Estimated by a model fitted to DFT

ML-estimated hybrid DFT (HSE06) run on diamond-cubic silicon (No. 227), diffusion of interstitial In, q=0 finished: migration barrier = 1.19 eV
ML-DFT (r2SCAN) run on SrTiO3 (I4/mcm), N migration by the interstitial mechanism, tetragonal, charge +1 finished: migration barrier = 1.11 eV
estimated DFT (r2SCAN) run on 4H-silicon carbide (No. 186), F–vacancy pair moving on the Si sublattice, q=-2 finished: migration barrier = 5.34 eV
ML-DFT (r2SCAN) run on HfO2 (Pca21), As migration by the vacancy mechanism, polar orthorhombic, on O's site, paired with a vacancy of O, charge -1 finished: migration barrier = 3.04 eV